Output of a DFT surrogate for known or invented materials (not first-principles results)

ML-r²SCAN run on Hf₂Pd/ZnO (000-1) Schottky junction finished: interfacial energy = -4.55 J/m2
an ML model of the study of a defect (r²SCAN, against HSE06's band edges) run on monoclinic LaTaO₄ (No. 14), point defect Hᵢ (remark: further charges may be stable) finished: defect formation energy at mid-gap under the most favorable growth conditions = 0.13 eV
ML-r²SCAN+rVV10 run on orthorhombic CsEr₃Se₅ (No. 62) (remark: 4f levels left out) finished: predicted bandgap = 1.93 eV
ML-r²SCAN run on crystalline NbTaC₂/a-Al₂O₃ stack, with 4.5 O/nm² at the interface (remark: a learned potential made the glass; this method failed a lab check) finished: metal gate effective work function = 4.09 eV